Estimates for ideal, clean interfaces

crystal	method	remark	work of separation [J/m^2]
Sr(001) coating on TiAl-terminated Ti3AlN(111) (antiperovskite structure)	estimated r2SCAN+rVV10	this method has passed no lab check, and failed one on pairs that react	1.63
P21/m TaSe3(10-2) on C2/m Ta2Te3(20-1)	estimated r2SCAN+rVV10	-	0.27
Cmcm LaRh(010) on P4/mbm Mo3B2(110)	estimated r2SCAN+rVV10	-	3.11
hexagonal Mo2GaC(0001) on orthorhombic GeF2(101)	estimated r2SCAN+rVV10	this method failed a lab check: work of separation	1.74
rhombohedral Sb(0001) on monoclinic Cu2GeS3(010)	estimated r2SCAN+rVV10	this method failed a lab check: work of separation	0.45
cubic SrHg(100) on face-centered cubic Au(111)	estimated r2SCAN+rVV10	-	2.29
monoclinic Pt3Si(11-1) on cubic ScPt3(100)	estimated r2SCAN+rVV10	-	3.9
B2 HoHg(100) on C49 ZrSi2(021)	estimated r2SCAN+rVV10	-	2.88